Surrogate-model predictions

Q: What does surrogate r2SCAN+rVV10 give for a film of hexagonal Be(0001) on hexagonal ZnO(0001)A (remark: this method failed a lab check: work of separation)?
A: The W_sep is 2.56 J m-2.

Task: estimate the surrogate r2SCAN+rVV10 result for a film of fcc Pd(111) on orthorhombic AuSn4(010).
Answer: W_sep 2.9 J m-2

Q: What does surrogate r2SCAN+rVV10 give for I-42d CdSiAs2(101) on I-42d AgGaSe2(101)?
A: The W_sep is 0.8 J m-2.

Q: What does surrogate r2SCAN+rVV10 give for a film of bcc V(111) on L12 NbIr3(111)?
A: The W_sep is 5.2 J m-2.

Task: estimate the surrogate r2SCAN+rVV10 result for Cmcm VB(010) on Pnma CaTiO3(100) (remark: this method failed a lab check: work of separation).
Answer: W_sep 2.78 J m-2

Task: estimate the surrogate r2SCAN+rVV10 result for a film of orthorhombic PtGe(001) on fcc Ni(110).
Answer: W_sep 3.38 J m-2

Q: What does surrogate r2SCAN+rVV10 give for a film of B2 TbMg(110) on tetragonal CuGaSe2(110) (remark: this method failed a lab check: work of separation)?
A: The W_sep is 1.98 J m-2.

Task: estimate the surrogate r2SCAN+rVV10 result for a film of fcc Au(111) on monoclinic CoGe(100).
Answer: W_sep 2.13 J m-2

Q: What does surrogate r2SCAN+rVV10 give for a film of tetragonal CoPt(101) on hexagonal Be(10-11)?
A: The W_sep is 4.46 J m-2.

Task: estimate the surrogate r2SCAN+rVV10 result for a film of B2 TbMg(100) on orthorhombic CoGe2(201).
Answer: W_sep 3.09 J m-2

Q: What does surrogate r2SCAN+rVV10 give for a film of tetragonal AgAuF4(100) on β-NaN3(01-12)?
A: The W_sep is 0.57 J m-2.

Q: What does surrogate r2SCAN+rVV10 give for Fm-3m TiC(100) on Pmmn Ag3Sn(021)?
A: The W_sep is 1.59 J m-2.

Task: estimate the surrogate r2SCAN+rVV10 result for a film of tetragonal Ag2BaGeS4(110) on cubic Na2S(111).
Answer: W_sep 0.74 J m-2

Q: What does surrogate r2SCAN+rVV10 give for Pnma Nb2C(100) on Fm-3m ScSb(100)?
A: The W_sep is 2.2 J m-2.

Q: What does surrogate r2SCAN+rVV10 give for the Hf-terminated orthorhombic perovskite-structured SrHfO3(010)–Tl(0001) interface (remark: this method failed a lab check: a work of adhesion's change between two substrates)?
A: The W_sep is 0.63 J m-2.

Q: What does surrogate r2SCAN+rVV10 give for a film of cubic PbSe(100) on tetragonal InGaSb2(112) [zincblende (110)]?
A: The W_sep is 0.36 J m-2.

Task: estimate the surrogate r2SCAN+rVV10 result for a film of tetragonal NbAs(101) on hexagonal Mg(0001).
Answer: W_sep 2.02 J m-2

Q: What does surrogate r2SCAN+rVV10 give for C2/m TaSb2(20-1) on R32 Ni3Se2(10-11)?
A: The W_sep is 0.94 J m-2.

Q: What does surrogate r2SCAN+rVV10 give for a film of cubic NiAl(110) on rhombohedral BaSiF6(11-20) (remark: this method failed a lab check: work of separation)?
A: The W_sep is 0.32 J m-2.

Q: What does surrogate r2SCAN+rVV10 give for a film of marcasite-type CuSe2(101) on tetragonal Rb2CaH4(001) (remark: this method failed a lab check: work of separation)?
A: The W_sep is 0.33 J m-2.

Task: estimate the surrogate r2SCAN+rVV10 result for a film of orthorhombic Si2CN4(100) on cubic RbBr(100).
Answer: W_sep 0.46 J m-2

Task: estimate the surrogate r2SCAN+rVV10 result for a film of cubic CoAl(110) on rock-salt NiO(100) (remark: this method failed a lab check: work of separation).
Answer: W_sep 1.34 J m-2

Task: estimate the surrogate r2SCAN+rVV10 result for a film of GaSe(0001) [P63/mmc] on orthorhombic YCuS2(100).
Answer: W_sep 0.27 J m-2

Task: estimate the surrogate r2SCAN+rVV10 result for Fm-3m Rb2S(110) on R-3 SbI3(01-12).
Answer: W_sep 0.63 J m-2